Surrogate-model predictions

1. m-hafnia, Sr–Mn complex (Sr_Hf–Mnᵢ): ML-HSE06 hybrid DFT pairing energy for neutral defects (energy cost of separating the pair) 5.15 eV
2. wurtzite gallium(III) nitride, Y–Cr complex (Y_Ga–Crᵢ): ML-estimated HSE06 hybrid DFT pairing energy for (Y_Ga–Crᵢ)⁺ formed from Y_Ga⁰ + Crᵢ⁺ (energy cost of separating the pair) 0.27 eV
3. diamond cubic Si (Fd-3m), La on Si's site next to Sn on Si's site: ML-predicted HSE06 hybrid DFT pairing energy for (La_Si–Sn_Si)⁺ formed from La_Si⁺ + Sn_Si⁰ (energy cost of separating the pair) 0.37 eV